Estimates, from a fitted model

ML-estimated rigidity modulus [GPa]:
zirconium nitride ZrN2: 174
gallium oxychloride: 21.2
tantalum pentaiodide: 7.1
Mn0.25Ge0.75O2: 121
intermetallic VNbTa: 48.9
chromium palladium carbide Cr2PdC: 83
yttrium calcium chromium oxide Y0.96Ca0.04CrO3: 107
Hf3CrSbS10: 25.3